Estimates from a network trained on simulations for possibly hypothetical materials

When NaNiOsO4 (space group Pmc21) is calculated with ML-r2SCAN+U, the bulk modulus K is 160 GPa.
We ran ML-r2SCAN meta-GGA on Pd3AgCu4 (space group I4/mmm) and found that its bulk modulus K is 161 GPa.
When CoNi3GaGe3 (space group Pm) is calculated with ML-DFT (PBEsol), the bulk modulus K is 159 GPa.
We ran ML-r2SCAN meta-GGA on InGaSe3 (space group C2/c) and found that its bulk modulus K is 34.1 GPa.